Properties predicted by machine learning (not first-principles results)

We ran ML-r2SCAN+rVV10 on Bi(0001) on MgWO4(010) (wolframite structure) (remark: this method failed a lab check) and found that its interfacial cleavage energy is 0.30 J/m².
We ran ML-r2SCAN+rVV10 on a titanium (0001)/V-terminated vanadium aluminum carbide (0001) (211 MAX structure) stack (remark: this method failed a lab check) and found that its interfacial cleavage energy is 4.88 J/m².
When a nickel (111)/Ti-terminated titanium diboride (0001) (aluminium diboride structure) stack is calculated with ML-r2SCAN+rVV10 (remark: this method failed a lab check), the interfacial cleavage energy is 5.57 J/m².
We ran ML-r2SCAN+rVV10 on a molybdenum (110)/Sr-terminated strontium stannate (010) (orthorhombic perovskite structure) stack (remark: this method failed a lab check) and found that its interfacial cleavage energy is 1.14 J/m².
When a molybdenum (110)/B-terminated hafnium diboride (0001) (aluminium diboride structure) stack is calculated with ML-r2SCAN+rVV10 (remark: this method failed a lab check), the interfacial cleavage energy is 6.12 J/m².
When RuAl(110) on C-ended Ti3AlC(001) (antiperovskite structure) is calculated with ML-r2SCAN+rVV10 (remark: this method failed a lab check), the interfacial cleavage energy is 4.06 J/m².
When a CuPd (110)/Sn-terminated titanium tin carbide (0001) (211 MAX structure) stack is calculated with ML-r2SCAN+rVV10 (remark: this method failed a lab check), the interfacial cleavage energy is 2.95 J/m².
We ran ML-r2SCAN+rVV10 on In(101) on VN(001) (rock salt structure) (remark: this method failed a lab check) and found that its interfacial cleavage energy is 0.98 J/m².
We ran ML-r2SCAN+rVV10 on a lithium (110)/ruthenium dioxide (110) (rutile structure) stack (remark: this method failed a lab check) and found that its interfacial cleavage energy is 3.55 J/m².
When Sn(100) on Li2SiO3(100) (lithium metasilicate structure) is calculated with ML-r2SCAN+rVV10 (remark: this method failed a lab check), the interfacial cleavage energy is 0.31 J/m².
When an yttrium (0001)/WC-terminated ditungsten carbide (110) (ζ-Fe2N structure) stack is calculated with ML-r2SCAN+rVV10 (remark: this method failed a lab check), the interfacial cleavage energy is 3.94 J/m².
We ran ML-r2SCAN+rVV10 on an aluminum (001)/Mo-terminated trimolybdenum silicide (110) (A15 structure) stack (remark: this method failed a lab check) and found that its interfacial cleavage energy is 4.00 J/m².
We ran ML-r2SCAN+rVV10 on Ru(0001) on VB(101) (CrB structure) (remark: this method failed a lab check) and found that its interfacial cleavage energy is 5.04 J/m².
We ran ML-r2SCAN+rVV10 on a barium (110)/molybdenum disilicide (110) (molybdenum disilicide structure) stack (remark: this method failed a lab check) and found that its interfacial cleavage energy is 1.78 J/m².
When a zinc (0001)/zirconium nitride (001) (rock salt structure) stack is calculated with ML-r2SCAN+rVV10 (remark: this method failed a lab check), the interfacial cleavage energy is 1.61 J/m².
We ran ML-r2SCAN+rVV10 on a potassium (110)/barium tungstate (101) (scheelite structure) stack (remark: this method failed a lab check) and found that its interfacial cleavage energy is 0.34 J/m².
We ran ML-r2SCAN+rVV10 on a sodium (110)/Ga-terminated Ti2GaC (0001) (211 MAX structure) stack (remark: this method failed a lab check) and found that its interfacial cleavage energy is 1.25 J/m².
When a cadmium (0001)/Si-terminated pentatungsten trisilicide (110) (W5Si3 structure) stack is calculated with ML-r2SCAN+rVV10 (remark: this method failed a lab check), the interfacial cleavage energy is 1.32 J/m².
When a gold (001)/Ca-terminated calcium stannate (010) (orthorhombic perovskite structure) stack is calculated with ML-r2SCAN+rVV10 (remark: this method failed a lab check), the interfacial cleavage energy is 0.85 J/m².
We ran ML-r2SCAN+rVV10 on a scandium trialuminide (111)/bismuth oxychloride (001) (matlockite structure) stack (remark: this method failed a lab check) and found that its interfacial cleavage energy is 0.35 J/m².
When Au(001) on V-ended V2AlC(0001) (211 MAX structure) is calculated with ML-r2SCAN+rVV10 (remark: this method failed a lab check), the interfacial cleavage energy is 4.33 J/m².
We ran ML-r2SCAN+rVV10 on Cu3Au(111) on WSi2(101) (molybdenum disilicide structure) (remark: this method failed a lab check) and found that its interfacial cleavage energy is 3.07 J/m².
We ran ML-r2SCAN+rVV10 on a tungsten (110)/V-terminated SrVO3 (001) (cubic perovskite structure) stack (remark: this method failed a lab check) and found that its interfacial cleavage energy is 3.30 J/m².
We ran ML-r2SCAN+rVV10 on a silver (111)/lithium metasilicate (100) (lithium metasilicate structure) stack (remark: this method failed a lab check) and found that its interfacial cleavage energy is 0.44 J/m².
When a cerium (111)/molybdenum disilicide (001) (molybdenum disilicide structure) stack is calculated with ML-r2SCAN+rVV10 (remark: this method failed a lab check), the interfacial cleavage energy is 3.50 J/m².
We ran ML-r2SCAN+rVV10 on an iridium (001)/ditantalum silicide (112) (CuAl2 structure) stack (remark: this method failed a lab check) and found that its interfacial cleavage energy is 5.75 J/m².
When a platinum (111)/titanium monosilicide (001) (FeB structure) stack is calculated with ML-r2SCAN+rVV10 (remark: this method failed a lab check), the interfacial cleavage energy is 4.61 J/m².
When a CuPd (110)/Si-terminated cobalt monosilicide (111) (FeSi structure) stack is calculated with ML-r2SCAN+rVV10 (remark: this method failed a lab check), the interfacial cleavage energy is 3.49 J/m².
When a CuPd (110)/alumina (01−12) (corundum structure) stack is calculated with ML-r2SCAN+rVV10 (remark: this method failed a lab check), the interfacial cleavage energy is 1.36 J/m².
We ran ML-r2SCAN+rVV10 on a gold (111)/Nb-terminated niobium diboride (0001) (aluminium diboride structure) stack (remark: this method failed a lab check) and found that its interfacial cleavage energy is 4.11 J/m².
When a nickel monoaluminide (110)/barium oxide (001) (rock salt structure) stack is calculated with ML-r2SCAN+rVV10 (remark: this method failed a lab check), the interfacial cleavage energy is 1.02 J/m².
When Be(0001) on SiO2(101) (α-cristobalite structure) is calculated with ML-r2SCAN+rVV10 (remark: this method failed a lab check), the interfacial cleavage energy is 0.19 J/m².